| crystal | space group | method | remark | result |
|---|---|---|---|---|
| CdNa2I4 | I-42m, tetragonal | ML-r²SCAN+rVV10 | - | hole mass 1.84 m_e |
| SrZrxTi1−xO3 (x = 0.5)/SrZrxHf1−xO3 (x = 0.75) on a (001) PbSnO3 substrate | - | an ML model of a dielectric-dependent hybrid+SOC | this method failed a lab check | hole barrier from the first layer into the second 0.37 eV |